Surrogate-model predictions

Crystal  Symmetry  System  Theory  Migration barrier [eV]
GaN  P63mc  Na migration by the vacancy mechanism, wurtzite, on Ga's site, paired with a vacancy of Ga, charge -5  estimated DFT (r2SCAN)  2.25